amorphous Si78Al8Mg7Ti7 oxide | ML-r2SCAN with HSE06's shift (remark: a learned potential made the glass; this method failed a lab check) | estimated optical gap E_opt from Tauc extrapolation: 4.75 eV
α-In₂Se₃ monolayer (tetrahedral In down) on a W(111) electrode | ML-r2SCAN+rVV10 | work per unit area to rigidly separate the interface: 4.83 J/m2